Estimates, from a fitted model

# ML-estimated mean atomic volume [Å³/atom]; ML-estimated Debye temperature Θ_D [K]; ML-estimated linear thermal expansion coefficient [10⁻⁶ K⁻¹]
AsP2H14Te5O2F3, 15.7 178 25.9
K5Li21Mn2O20, 10.7 535 21.4
CrSe<sub>2</sub>H<sub>14</sub>Cl<sub>4</sub>O<sub>6</sub>, 12.4 261 26.1
Te<sub>2</sub>FeC<sub>7</sub>H<sub>4</sub>N<sub>3</sub>O<sub>2</sub>, 15.4 218 19.0
MgAl<sub>2</sub>Se<sub>2</sub>O<sub>2</sub>, 17.2 385 8.3
Sr2LaPH5O7, 11.9 380 15.8
C<sub>6</sub>I, 14.5 364 14.2
Br<sub>3</sub>MgRb (P6<sub>3</sub>/mmc), 31 157 34.0
Y3Cu2, 24 195 16.0
Ir<sub>8</sub>V<sub>20</sub>O<sub>19</sub>, 10.9 419 8.6
NbWO4 (Cmmm), 11.5 498 4.5
MnH4PbN4O10, 11.7 248 25.0
C<sub>4</sub>H<sub>8</sub>I<sub>4</sub>OTe (P-1), 18.5 143 29.2
Ba<sub>2</sub>LiCuO<sub>4</sub>H (P2<sub>1</sub>/m), 13.9 325 14.4
K<sub>2</sub>SH<sub>2</sub>O<sub>5</sub>, 13.5 312 32.8
GaSiTe<sub>2</sub>, 29 187 14.0